crystal & space group & theory & largest local spin moment inside an integration sphere [μB] \\
\hline
Y15Ti5Ru16Pt3C & Pm & ML-DFT-r2SCAN & 0.34 \\